Surrogate-model predictions

crystal; case; theory; complex binding energy (neutral pair from neutral constituents, energy cost of separating the pair) [eV]
AlN (aluminum nitride); Ge_Al–Mn_Al center; estimated HSE; 3.54